Estimates for ideal, clean interfaces

When LaSn₃(100) [Pm-3m]/Y₂BiO₂(001) [I4/mmm] is calculated with ML-r2SCAN+rVV10, the work of separation is 2.22 J m⁻².
When CoPt(001) [P4/mmm]/Ba₃In₂O₆(001) [I4/mmm] is calculated with ML-r2SCAN+rVV10 (remark: this method failed a lab check: work of separation), the work of separation is 0.99 J m⁻².
We ran ML-r2SCAN+rVV10 on Sc₂C(0001) [P-3m1]/Mg₄Ta₂O₉(0001) [P-3c1] (remark: this method failed a lab check: work of separation) and found that its work of separation is 0.9 J m⁻².
We ran ML-r2SCAN+rVV10 on Sn(100) [I4₁/amd]/NaCl(100) [Fm-3m] (remark: this method failed a lab check: work of separation) and found that its work of separation is 0.25 J m⁻².
We ran ML-r2SCAN+rVV10 on P6222 TaGe2(10-10) on P4/mmm NbIr(101) and found that its work of separation is 3.67 J m⁻².
When ZrTe₂(0001) [P-3m1]/Pd₃Sn(100) [Pm-3m] is calculated with ML-r2SCAN+rVV10, the work of separation is 1.57 J m⁻².
We ran ML-r2SCAN+rVV10 on CdS(110) [F-43m]/TiPtGe(110) [F-43m] and found that its work of separation is 1.98 J m⁻².
When Pd(111) [Fm-3m]/NbAs(001) [I4₁md] is calculated with ML-r2SCAN+rVV10, the work of separation is 5.08 J m⁻².